We used a machine-learned model to estimate what the named method would give for every value below; these are not calculations or measurements. Some random noise has been added.

Modelling a complex of sodium in an interstitial position and manganese at the silicon position (Naᵢ–Mn_Si) in zinc blende SiGe (modeled as an ordered alloy) with ML-estimated DFT-HSE06, one finds that the pair binding energy (positive if bound) for neutral defects is 1.3 eV.
For an extra Ag atom between lattice sites trapped by a vacancy decorated with two As on adjacent substitutional sites in silicon, ML-estimated DFT-HSE06 gives the incremental binding energy (separate cluster and interstitial minus the combined complex, all neutral) as about 3.6 eV.
Here the pairing energy for neutral pair from neutral constituents (positive = bound) for H_Si-Ni_i in silicon is given by ML-estimated DFT-HSE06 as 2.7 eV.
The table lists the ML-estimated DFT-HSE06 neutral-interstitial binding energy for Ru at an interstitial site bound to the SeV cluster in diamond-cubic Ge (Fd-3m) as about 3.36 eV.
We consider a dopant-vacancy complex of composition GaV in diamond cubic Si (Fd-3m, #227) after capturing interstitial Cr (remark: all defects neutral), for which the ML-estimated DFT-HSE06 interstitial trapping energy is 2.64 eV.
The ML-estimated DFT-HSE06 data give the binding energy Eb (neutral pair from neutral constituents, energy released on pairing) for Mg on Ge's site next to Zn on Ge's site in diamond-cubic Ge (Fd-3m) as about 0.9 eV.
The ML-estimated DFT-HSE06 number for the attachment energy (one extra neutral interstitial joining a neutral cluster, positive if bound) of interstitial Mn held at a dopant-vacancy complex of composition BV in diamond cubic Si (Fd-3m) is 4.14 eV.
Note that the ML-estimated DFT-HSE06 binding energy Eb for neutral pair from neutral constituents (energy released on pairing) for the Se_Si–Taᵢ pair in Si (silicon) is 0.85 eV.
In the ML-estimated DFT-HSE06 description of Si-site Na next to Si-site Au in zinc-blende SiGe (an ordered alloy), the complex binding energy (neutral pair from neutral constituents, energy cost of separating the pair) is about 0.8 eV.
For a nearest-neighbor Be<sub>Ge</sub>–Mo<sub>Ge</sub> pair in Ge, we find the ML-estimated DFT-HSE06 pair binding energy (positive = bound) for neutral pair from neutral constituents to be 0.2 eV.
The ML-estimated DFT-HSE06 prediction for the binding energy (positive if they attract) (between neutral defects) of the (W<sub>Si</sub> + S<sub>Si</sub>) complex in zinc-blende SiGe (F-43m, chemically ordered alloy) is about 1.9 eV.
The total cluster binding energy for a monovacancy with two B and two Sb substituted in its first shell in germanium (Ge) (remark: all defects neutral), according to ML-estimated DFT-HSE06, is about 3.7 eV.
Modelling the titanium-hydrogen pair (Ti(Ge)–H(i)) in α-Ge with ML-estimated DFT-HSE06, one finds that the complex binding energy (neutral pair from neutral constituents, isolated defects minus complex) is about 1.3 eV.
We consider the Pt_i-Zr_i complex in diamond cubic silicon, for which the ML-estimated DFT-HSE06 binding energy (positive if they attract) (between neutral defects) is 1.11 eV.
With exchange and correlation described by ML-estimated DFT-HSE06, the interstitial trapping energy for an interstitial vanadium atom trapped by a monovacancy with three Ge substituted in its first shell in diamond cubic Si (Fd-3m) (remark: all defects neutral) is 3.22 eV.
The ML-estimated DFT-HSE06 data give the pair binding energy (neutral pair from neutral constituents, positive = bound) for a pair made of a Ta interstitial and Pd substituting for Si in zincblende Si₀.₅Ge₀.₅ (ordered alloy) as about 2.2 eV.
The entry for an extra C atom between lattice sites attached to a dopant-vacancy complex of composition As3V in Ge records the ML-estimated DFT-HSE06 neutral-interstitial binding energy as 1.6 eV.
The short answer is that the ML-estimated DFT-HSE06 binding energy (positive if they attract) (between neutral defects) for oxygen at the germanium position next to nitrogen at the germanium position in zinc-blende SiGe (an ordered alloy) is 0.8 eV.
